Surrogate-model predictions

{"formula": "monoclinic HfO2", "case": "nearest-neighbor pair of Sn substituting for Hf and As in place of one Hf atom", "xc": "surrogate HSE06", "binding energy evaluated at the host's own trapped hole's level [eV]": 0.14}
{"formula": "bulk hexagonal BN", "case": "first-neighbour pair formed by Li at an interstitial site and interstitial O", "xc": "ML-HSE06", "pair binding energy (Li_i(+1) + O_i(-2) → Li_i–O_i(-1)) [eV]": 3.41}
{"formula": "θ-Al2O3", "sg": "C2/m", "case": "In_Al-Cu_i pair", "xc": "ML-predicted HSE06", "remark": "shallow levels aren't counted", "+2/+1 thermodynamic level (from VBM) [eV]": 2.12}
{"formula": "zinc-blende ZnSe", "case": "I_Se substitutional defect in the first coordination shell of one Be atom in an interstitial position", "xc": "ML-HSE06", "binding energy (positive if they attract) (between neutral defects) [eV]": 0.22}